# Output of a DFT surrogate (not first-principles results)

Formula, Symmetry, Method, Valence-band hole effective mass [m_e]
Cs₂CaBaP₂, P-4m2, ML-r2SCAN+rVV10, 1.67